Output of a DFT surrogate for real and hypothetical materials (not first-principles results)

Crystal	Space group	Case	Theory	Remark	Result
monolayer ZrSe2 on 1T-TaSe2	-	-	ML-r2SCAN+rVV10	-	unrelaxed work of adhesion 0.3 J/m²
cubic SrHg(100) contact on tetragonal AgInS$_{2}$(101)	-	-	ML-r2SCAN+rVV10 with HSE06 band edges	this method failed a lab check	Schottky barrier to the conduction band -0.1 eV
P6222 NbGe2(0001) on R-3c AlF3(01-12)	-	-	ML-r2SCAN+rVV10 with HSE06 band edges	this method failed a lab check	Schottky barrier to the conduction band 2.3 eV
Ag(111)/CaWO$_{4}$(001) (scheelite structure) interface	-	-	ML-r2SCAN+rVV10	this method failed a lab check	W$_{sep}$ 0.4 J/m²
a-Ge$_{28}$Sc$_{4.8}$Si$_{1.4}$O$_{65.9}$	-	-	ML-r2SCAN+rVV10	a learned potential made the glass	mass density ρ$_{m}$ 3.8 g/cc
Cu$_{2}$SiO$_{3}$	Cmc2$_{1}$	(100) facet	ML-r2SCAN+rVV10	-	surface formation energy 0.6 J/m²
GaAs$_{0.5}$Sb$_{0.5}$/AlAs$_{0.75}$Sb$_{0.25}$ heterojunction, (001) orientation, at the in-plane lattice constant of GaSb	-	-	ML-HSE06 + spin-orbit coupling	this method failed a lab check	conduction band offset of AlAs$_{0.75}$Sb$_{0.25}$ with respect to GaAs$_{0.5}$Sb$_{0.5}$ 0.4 eV
La$_{2}$H$_{10}$P$_{2}$O$_{8}$	P2$_{1}$/c	-	ML-r2SCAN+rVV10	-	CBM effective mass 11 mₑ
ZrBe4Si3N8	P21/c	(001) surface	ML-r2SCAN meta-GGA	-	surface formation energy 1.8 J/m²
Ni$_{4}$Co$_{2}$Li$_{5}$F$_{19}$	P4$_{2}$nm	-	ML-r2SCAN+U	without LO-TO splitting	highest optical phonon frequency at Γ 583 cm-1
MgO (magnesium monoxide)	P6$_{3}$mc	interstitial O diffusion, path: the easiest	ML-HSE06 on a learned potential's paths	-	E$_{m}$ 1.0 eV
Ti$_{3}$N$_{2}$Cl$_{2}$	R$\bar{3}$m	-	ML-r2SCAN meta-GGA	-	predicted band gap 0.0 eV
amorphous In23Te56Se21	-	-	ML-r2SCAN with HSE06's shift	a learned potential made the glass; this method failed a lab check	predicted Tauc gap 0.8 eV
KN2	Fd-3m	-	ML-DFT (PBEsol)	-	bulk resistivity at room temperature 35 micro-ohm cm
W$_{2}$Gd$_{2}$O$_{9}$	P$\bar{1}$	Gd diffusion via vacancies, ion charge: 2, path: the easiest	ML-HSE06 on a learned potential's paths	-	E$_{m}$ 2.7 eV
N$_{4}$H$_{16}$As$_{2}$O$_{7}$	C2/c	-	ML-r2SCAN+rVV10	-	hole effective mass 20 mₑ
Zr$_{2}$Mn$_{6}$Ca$_{7}$SrO$_{24}$	Amm2	-	ML-r2SCAN+U	-	hole effective mass 2.2 mₑ
tetragonal Pd$_{4}$Se(100) contact on orthorhombic Ta$_{3}$N$_{5}$(110)	-	-	ML-r2SCAN+rVV10 with HSE06 band edges	this method failed a lab check	Schottky barrier to the conduction band 0.7 eV
InMn$_{3}$F$_{9}$	Cm	-	ML-HSE06 hybrid DFT	-	predicted band gap 3.7 eV
WNi metallic glass (atomic ratio W:Ni = 78:22)	-	-	ML-r2SCAN meta-GGA	a learned potential made the glass; the modulus is about 15% above a fully relaxed glass's	tensile modulus 211 GPa
Ag(001)/CaWO$_{4}$(001) (scheelite structure) interface	-	-	ML-r2SCAN+rVV10 with HSE06 band edges	-	Schottky barrier to the conduction band 1.0 eV
HfScNaSe$_{4}$	I4/mmm	-	ML-HSE06 with spin-orbit coupling where it matters, over all directions	-	CBM effective mass 0.4 mₑ
CdIr2Se4	Fd-3m	(211) surface	ML-r2SCAN+rVV10	-	surface formation energy 1.1 J/m²
monolayer ZrS2 on VSe2	-	-	ML-r2SCAN+rVV10 with HSE06 band edges	this method failed a lab check	Schottky barrier to the conduction band 0.3 eV
film of trigonal HfS$_{2}$(0001) on tetragonal Sm$_{2}$O$_{2}$Te(101)	-	-	ML-r2SCAN+rVV10	this method failed a lab check	W$_{sep}$ 0.6 J/m²
amorphous Si$_{0.6}$Ho$_{0.4}$O$_{1.8}$ on top of 1L MoS$_{2}$	-	-	ML-r2SCAN with hybrid band edges	a learned potential made the glass; this method failed a lab check; 4f levels left out	electron tunneling barrier 2.9 eV
AuPdFe$_{2}$Mn$_{4}$	I4/mmm	-	ML-r2SCAN meta-GGA	-	bulk modulus K 126 GPa
CuC$_{6}$N$_{6}$H$_{4}$O$_{2}$ bilayer	-	-	ML-r2SCAN+rVV10	this method failed a lab check	work of separation W$_{sep}$ 0.26 J/m²
SnNb3O8	P21/c	neutral O vacancy, O-rich	ML-r2SCAN meta-GGA	-	formation enthalpy 5.0 eV
Rh(111)/V-ended SrVO$_{3}$(001) (cubic perovskite structure) interface	-	-	ML-r2SCAN+rVV10	this method failed a lab check	W$_{sep}$ 1.9 J/m²
Pt$_{3}$Ca$_{2}$O$_{8}$	R$\bar{3}$m	Cl substituting for O	ML-r2SCAN with HSE06 band edges	further charges may be stable	(+/0) thermodynamic transition level above the valence band edge 1.3 eV
a-TiSbTeS (atomic ratio Ti:Sb:Te:S = 50:6:39:5)	-	-	ML-r2SCAN+rVV10	a learned potential made the glass	energy of formation -0.5 eV/atom